Machine-learning estimates, not calculations

We ran surrogate r²SCAN+rVV10 on a Li (111) [Im3̄m]/Y₆WO₁₂ (101̄1) [R3̄] stack (remark: this method failed a lab check: work of separation) and found that its work of separation is 1.99 J/m².
When a TbTe (100) [Fm3̄m]/PbCl₂ (001) [Pnma] stack is calculated with surrogate r²SCAN+rVV10 (remark: this method failed a lab check: work of separation), the work of separation is 0.67 J/m².
We ran surrogate r²SCAN+rVV10 on a BiAlO₃ (112̄0) [R3c]/K₃Bi (0001) [P6₃/mmc] stack and found that its work of separation is 0.91 J/m².
When Ir (001) bonded to NiGe (011) is calculated with surrogate r²SCAN+rVV10 (remark: this method has passed no lab check, and failed one on pairs that react), the work of separation is 3.81 J/m².
When a Co₂AlSi₂ (0001) [P3̄m1]/CaCd₂P₂ (101̄1) [P3̄m1] stack is calculated with surrogate r²SCAN+rVV10 (remark: this method failed a lab check: work of separation), the work of separation is 0.99 J/m².
We ran surrogate r²SCAN+rVV10 on a ZrPtGe (100) [Pnma]/Ir₃Si₄ (100) [Pnma] stack and found that its work of separation is 4.25 J/m².
When a V₃B₄ (001) [Immm]/Y₂BiO₂ (001) [I4/mmm] stack is calculated with surrogate r²SCAN+rVV10, the work of separation is 2.52 J/m².
We ran surrogate r²SCAN+rVV10 on a TaSi₂ (0001) [P6₄22]/Y₆WO₁₂ (101̄1) [R3̄] stack (remark: this method failed a lab check: work of separation) and found that its work of separation is 1.89 J/m².